Estimated by a model fitted to DFT

formula, space group, system, method, result
α-quartz SiO2, P3221, Hf on Si's site next to S on O's site, ML-HSE06, complex binding energy for neutral defects (positive if bound) 0.08 eV
3C-silicon carbide, -, scandium-titanium pair (Sc_C–Ti_C), ML-HSE06, complex binding energy for (Sc_C-Ti_C)³⁺ formed from Sc_C²⁺ + Ti_C⁺ (positive if bound) 0.62 eV
HfO2, Pca21, La on Hf's site next to Mo on Hf's site, ML-HSE06, complex binding energy for (La_Hf-Mo_Hf)⁷⁻ formed from La_Hf⁻ + Mo_Hf⁶⁻ (positive if bound) -0.39 eV
monoclinic zirconia, -, indium-scandium pair (In_Zr–Sc_Zr), ML-HSE06, complex binding energy for neutral defects (positive if bound) 1.02 eV
GaN (gallium nitride), -, manganese-sodium pair (Mn_i–Na_i), estimated HSE06, complex binding energy for (Mn_i-Na_i)⁺ formed from Mn_i⁰ + Na_i⁺ (positive if bound) 0.23 eV